| Crystal | Space group | Theory | abs. cross section per particle volume (small sphere in water, 700–1350 nm) [μm²/μm³] |
|---|---|---|---|
| LaMg₂Ga₃SiPt₆ | P6̄ | ML-r2SCAN | 5.0 |
| AgZnLa | Cmcm | ML-r2SCAN | 4.8 |
| GaCu₃Pd₂ | Cmmm | ML-r2SCAN | 4.0 |
| Ba3Sr3AlAu2 | Pmn21 | ML-r²SCAN+rVV10 | 7.4 |
| Pt₃As | Imm2 | ML-r2SCAN | 4.0 |
| Al₅PdSc₆ | Cmmm | ML-r2SCAN | 4.4 |
| Al₃CuLa | Cmcm | ML-r2SCAN | 5.3 |
| In₂GaAg₂ | C2/c | ML-r2SCAN | 1.9 |
| ordered Zn₁.₅Mg₁.₅Ag₄ | Immm | ML-r2SCAN | 1.6 |
| AlPtRuMo | Pmmm | ML-r2SCAN | 3.9 |
| Co₂V₂TiTa₄ | Pm | ML-r2SCAN | 3.4 |
| CaRh₃SiPb | P6̄m2 | ML-r2SCAN | 4.3 |
| ZrMgAs₂ | P4/mmm | ML-r²SCAN+rVV10 | 5.1 |
| CoCu₂Mg₂ | Immm | ML-r2SCAN | 4.0 |
| In₄Cu₂Sc | P4mm | ML-r2SCAN | 3.8 |
| SnTa₃C₂ | P6₃/mmc | ML-r2SCAN | 4.1 |